Estimated by a model fitted to DFT

* HfZrO4 in Pc, Mg on Hf's site next to Re on Zr's site, an ordered alloy: ML-predicted HSE06 E_bind for (Mg_Hf-Re_Zr)[0] formed from Mg_Hf[2-] + Re_Zr[2+] (> 0 is attractive) 0.86 eV
* tetragonal zirconium dioxide, interstitial vanadium diffusion, 3+ charge state: estimated r2SCAN migration barrier 2.32 eV
* diamond cubic silicon, substitutional palladium adjacent to the chlorine interstitial: estimated HSE06 E_bind for Fermi energy at the conduction band edge (> 0 is attractive) 1.34 eV
* sphalerite (zinc sulphide), sulfur-site oxygen adjacent to the iron interstitial: surrogate HSE06 E_bind for neutral defects (> 0 is attractive) 0.33 eV
* rock-salt magnesium oxide, diffusion of the Cl_O-V_O complex, 1+ charge state: ML-estimated r2SCAN migration barrier 4.78 eV
* cubic Sc2O3 in Ia-3, Ag on Sc's site next to Hf on Sc's site: estimated HSE06 E_bind for Fermi energy at mid-gap (> 0 is attractive) 0.68 eV
* ZB gallium arsenide, gallium-site magnesium adjacent to gallium-site yttrium: estimated HSE06 E_bind for (Mg_Ga-Y_Ga)[1-] formed from Mg_Ga[1-] + Y_Ga[0] (> 0 is attractive) -0.01 eV
* wurtzite AlN in P63mc, Mn on Al's site next to Sc on Al's site: ML-HSE06 E_bind for (Mn_Al-Sc_Al)[1-] formed from Mn_Al[1-] + Sc_Al[0] (> 0 is attractive) 0.07 eV